Surrogate-model predictions

{"formula": "Fm3̄m Cu (100)/Pnnm PtGe₂ (110) junction", "xc": "surrogate r2SCAN+rVV10", "work of separation (WoS) [J m⁻²]": 2.2}
{"formula": "I4̄2d MgGeP₂ (001)/Im3̄ IrP₃ (100) junction", "xc": "surrogate r2SCAN+rVV10", "work of separation (WoS) [J m⁻²]": 2.1}
{"formula": "P4/mbm Hf₃Ge₂ (100)/F4̄3m ZnS (110) junction", "xc": "surrogate r2SCAN+rVV10", "remark": "this method failed a lab check: work of separation", "work of separation (WoS) [J m⁻²]": 1.9}
{"formula": "Im3̄m Cr (100)/P6₃/mmc AuSn (0001) junction", "xc": "surrogate r2SCAN+rVV10", "work of separation (WoS) [J m⁻²]": 3}
{"formula": "P4/mmm TiAlN2(001) [rock salt (100)] on Cmcm ZrSi2(010)", "xc": "surrogate r2SCAN+rVV10", "work of separation (WoS) [J m⁻²]": 2.7}
{"formula": "P4₂/mnm MoO₂ (101)/R3̄m B₆O (011̄2) junction", "xc": "surrogate r2SCAN+rVV10", "remark": "this method failed a lab check: work of separation", "work of separation (WoS) [J m⁻²]": 3.8}
{"formula": "I4₁/amd Sn (110)/P6₃/mmc CaIn₂P₂ (0001) junction", "xc": "surrogate r2SCAN+rVV10", "remark": "this method failed a lab check: work of separation", "work of separation (WoS) [J m⁻²]": 1.5}
{"formula": "Pnma TiSi (110)/Pnma Ca₂Si (011) junction", "xc": "surrogate r2SCAN+rVV10", "remark": "this method failed a lab check: work of separation", "work of separation (WoS) [J m⁻²]": 1.8}
{"formula": "Fm3̄m LiF (100)/I4̄2m Cu₂CdSiTe₄ (001) junction", "xc": "surrogate r2SCAN+rVV10", "work of separation (WoS) [J m⁻²]": 0.3}
{"formula": "Fm3̄m Pd (111)/Pm3̄n W (110) junction", "xc": "surrogate r2SCAN+rVV10", "work of separation (WoS) [J m⁻²]": 5.3}
{"formula": "Pm3̄m HoTl (111)/P4/nmm CaHBr (001) junction", "xc": "surrogate r2SCAN+rVV10", "remark": "this method failed a lab check: work of separation", "work of separation (WoS) [J m⁻²]": 0.4}
{"formula": "P3̄m1 MgBe₂N₂ (0001)/C2/m MgV₂O₆ (101̄) junction", "xc": "surrogate r2SCAN+rVV10", "work of separation (WoS) [J m⁻²]": 0.7}
{"formula": "P63/mmc LaSeF(10-10) on Cmce LaOS(201)", "xc": "surrogate r2SCAN+rVV10", "work of separation (WoS) [J m⁻²]": 1.1}
{"formula": "P6₃/mmc K₃P (101̄0)/P6₃/mmc AgCoO₂ (0001) junction", "xc": "surrogate r2SCAN+rVV10", "work of separation (WoS) [J m⁻²]": 2.2}
{"formula": "P3̄m1 PtTe₂ (0001)/Pnma BaCu₂Se₂ (101) junction", "xc": "surrogate r2SCAN+rVV10", "remark": "this method failed a lab check: work of separation", "work of separation (WoS) [J m⁻²]": 0.5}
{"formula": "Tl (0001)–rutile-structured ZnF₂ (100) interface", "xc": "surrogate r2SCAN+rVV10", "remark": "this method has passed no lab check, and failed one on pairs that react", "interfacial cleavage energy [J m⁻²]": 0.4}
{"formula": "Fm3̄m Co₂MnAl (111)/P6̄2m Pd₂Ge (101̄0) junction", "xc": "surrogate r2SCAN+rVV10", "work of separation (WoS) [J m⁻²]": 3.9}
{"formula": "I-42m V3S(110) on Fm-3m SrS(100)", "xc": "surrogate r2SCAN+rVV10", "remark": "this method failed a lab check: work of separation", "work of separation (WoS) [J m⁻²]": 1.1}
{"formula": "Fe (110)–andalusite-structured Al₂SiO₅ (101) interface", "xc": "surrogate r2SCAN+rVV10", "remark": "this method failed a lab check: a work of adhesion's change between two substrates", "interfacial cleavage energy [J m⁻²]": 1.2}
{"formula": "C2/m TiO (201)/Im3̄m Na (110) junction", "xc": "surrogate r2SCAN+rVV10", "work of separation (WoS) [J m⁻²]": 0.9}
{"formula": "Fm3̄m ZrO₂ (110)/P3̄1m BaSb₂O₆ (101̄2) junction", "xc": "surrogate r2SCAN+rVV10", "work of separation (WoS) [J m⁻²]": 2}
{"formula": "P6/mmm LaGa₂ (0001)/Cmc2₁ Ag₅SbS₄ (010) junction", "xc": "surrogate r2SCAN+rVV10", "remark": "this method failed a lab check: work of separation", "work of separation (WoS) [J m⁻²]": 2.4}
{"formula": "Fddd RuGa₂ (010)/Fm3̄m GeTe (110) junction", "xc": "surrogate r2SCAN+rVV10", "work of separation (WoS) [J m⁻²]": 1.7}
{"formula": "Pnma PdGe (111)/R3̄m HgIn (101̄4) junction", "xc": "surrogate r2SCAN+rVV10", "work of separation (WoS) [J m⁻²]": 1.9}
{"formula": "Pnma ZrGe(001) on I4/mcm V5Si3(100)", "xc": "surrogate r2SCAN+rVV10", "work of separation (WoS) [J m⁻²]": 3.5}
{"formula": "P6/mmm ZrB₂ (112̄0)/P6₃mc InN (112̄0) junction", "xc": "surrogate r2SCAN+rVV10", "remark": "this method failed a lab check: work of separation", "work of separation (WoS) [J m⁻²]": 3.3}
{"formula": "C2/m CoGe (110)/I4̄2d CuBSe₂ (101) junction", "xc": "surrogate r2SCAN+rVV10", "remark": "this method failed a lab check: work of separation", "work of separation (WoS) [J m⁻²]": 1.8}
{"formula": "Fm3̄m CaSe (100)/P2₁2₁2₁ GeF₂ (100) junction", "xc": "surrogate r2SCAN+rVV10", "work of separation (WoS) [J m⁻²]": 0.6}
{"formula": "Pm3̄m TiRe (100)/I4̄2d CdSnAs₂ (100) junction", "xc": "surrogate r2SCAN+rVV10", "remark": "this method failed a lab check: work of separation", "work of separation (WoS) [J m⁻²]": 3.1}
{"formula": "Cmcm ScSi (010)/Fd3̄m HfMo₂ (110) junction", "xc": "surrogate r2SCAN+rVV10", "work of separation (WoS) [J m⁻²]": 3.1}
{"formula": "Ga (010)–TaN-ended TaN (101̄1) (tungsten carbide type) interface", "xc": "surrogate r2SCAN+rVV10", "remark": "this method has passed no lab check, and failed one on pairs that react", "interfacial cleavage energy [J m⁻²]": 2.4}
{"formula": "Aem2 Ta₃S₂ (010)/Pnma PtGe (011) junction", "xc": "surrogate r2SCAN+rVV10", "work of separation (WoS) [J m⁻²]": 0.6}